Estimates for ideal, clean interfaces

Formula & Method & Remark & Result \\
\hline
Cmcm FeAl6 (111)/R-3m KYS2 (0001) interface & ML-r2SCAN+rVV10 & this method failed a lab check: work of separation & work of interfacial separation 0.24 J/m2 \\
P63/mcm Ti5Si3(10-11) on Cmcm Nb2B3(010) & ML-r2SCAN+rVV10 & - & work of interfacial separation 4.5 J/m2 \\
Cu3Au (111) coating on Ta2O5 (111) & ML-r2SCAN+rVV10 & this method failed a lab check: a work of adhesion's change between two substrates & work of separation (WoS) 0.85 J/m2 \\
P6/mmm TaB2 (10-11)/Fddd Ag2SeO4 (011) interface & ML-r2SCAN+rVV10 & this method failed a lab check: work of separation & work of interfacial separation 1.36 J/m2 \\
Ag (111) coating on Al-terminated Ti3AlC2 (0001) & ML-r2SCAN+rVV10 & this method has passed no lab check, and failed one on pairs that react & work of separation (WoS) 2.43 J/m2 \\
Fm-3m Na2Se(111) on Cmc21 BaMgF4(010) & ML-r2SCAN+rVV10 & - & work of interfacial separation 0.5 J/m2 \\
Pm-3m TaIr3 (100)/P4/mmm CuAu (101) interface & ML-r2SCAN+rVV10 & - & work of interfacial separation 3.99 J/m2 \\
P2_1/c MoO2 (10-1)/Pm-3m BaMoO3 (111) interface & ML-r2SCAN+rVV10 & - & work of interfacial separation 3.16 J/m2 \\
I4/mmm In (110)/P-3m1 CaZn2P2 (0001) interface & ML-r2SCAN+rVV10 & this method failed a lab check: work of separation & work of interfacial separation 0.76 J/m2 \\
P6/mmm HfB2 (11-20)/P6_3/mmc Be (10-10) interface & ML-r2SCAN+rVV10 & - & work of interfacial separation 4.21 J/m2 \\
P4_12_12 TeO2 (100)/R-3m LaCuO2 (01-12) interface & ML-r2SCAN+rVV10 & - & work of interfacial separation 0.64 J/m2 \\
I4/mmm Ba2SnO4(001) on I-42d MgSiAs2(101) & ML-r2SCAN+rVV10 & - & work of interfacial separation 0.84 J/m2 \\
In (101) coating on LiYF4 (112) & ML-r2SCAN+rVV10 & this method failed a lab check: a work of adhesion's change between two substrates & work of separation (WoS) 0.27 J/m2 \\
Fddd TiSi2 (111)/C2/c ZrMo2O8 (001) interface & ML-r2SCAN+rVV10 & this method failed a lab check: work of separation & work of interfacial separation 0.85 J/m2 \\
Cmcm TiSi2 (010)/I4/mmm Bi2O2Se (101) interface & ML-r2SCAN+rVV10 & this method failed a lab check: work of separation & work of interfacial separation 1.86 J/m2 \\
Fm-3m Co2FeAl (110)/I4/mcm Ir3Si (110) interface & ML-r2SCAN+rVV10 & - & work of interfacial separation 4.92 J/m2 \\
P6/mmm BaAg5(0001) on Fddd Ag2SeO4(001) & ML-r2SCAN+rVV10 & this method failed a lab check: work of separation & work of interfacial separation 1.52 J/m2 \\
Fd-3m Ti2C (100)/Fm-3m Ir (100) interface & ML-r2SCAN+rVV10 & - & work of interfacial separation 5.27 J/m2 \\
CuPd (110) coating on Pt-terminated PtCoO2 (0001) & ML-r2SCAN+rVV10 & this method has passed no lab check, and failed one on pairs that react & work of separation (WoS) 4.88 J/m2 \\
CuAu(101) on LiTaO3(10−10) (lithium niobate structure) & ML-r2SCAN+rVV10 & this method failed a lab check: a work of adhesion's change between two substrates & work of separation (WoS) 0.79 J/m2 \\
Fm-3m Ca(100) on Fm-3m TbTe(100) & ML-r2SCAN+rVV10 & - & work of interfacial separation 0.93 J/m2 \\
Pmn2_1 Te2SO7 (010)/R-3m Ca2PI (10-14) interface & ML-r2SCAN+rVV10 & - & work of interfacial separation 0.31 J/m2 \\
P6_3/mmc Lu (0001)/P6_3/mmc MoTe2 (0001) interface & ML-r2SCAN+rVV10 & this method failed a lab check: work of separation & work of interfacial separation 1.95 J/m2 \\
P6/mmm ScB2 (10-11)/Pm-3m AuZn (110) interface & ML-r2SCAN+rVV10 & - & work of interfacial separation 2.82 J/m2 \\
I4/mmm ZrH2 (112)/Pnma Ru4Si3 (001) interface & ML-r2SCAN+rVV10 & - & work of interfacial separation 2.83 J/m2 \\
Cmmm Nb5B6 (010)/R-3c Ni3C (10-14) interface & ML-r2SCAN+rVV10 & - & work of interfacial separation 5.19 J/m2 \\
I4/mcm Ir3Si (101)/Pbcn Mo2C (010) interface & ML-r2SCAN+rVV10 & - & work of interfacial separation 5.04 J/m2 \\
Pm-3m TmMg (110)/R-3m LiRhO2 (0001) interface & ML-r2SCAN+rVV10 & this method failed a lab check: work of separation & work of interfacial separation 2.46 J/m2 \\
In (101) coating on RhSi (001) & ML-r2SCAN+rVV10 & this method has passed no lab check, and failed one on pairs that react & work of separation (WoS) 1.73 J/m2 \\
Fm-3m Pt (100)/Fm-3m LaN (100) interface & ML-r2SCAN+rVV10 & this method failed a lab check: work of separation & work of interfacial separation 2.66 J/m2 \\
I4/mcm Zr2Si(001) on P42/mnm ZnF2(100) & ML-r2SCAN+rVV10 & this method failed a lab check: work of separation & work of interfacial separation 2.8 J/m2 \\
Pnma TiB(001) on P-4m2 AlInAs2(001) [zincblende (100)] & ML-r2SCAN+rVV10 & this method failed a lab check: work of separation & work of interfacial separation 2.65 J/m2 \\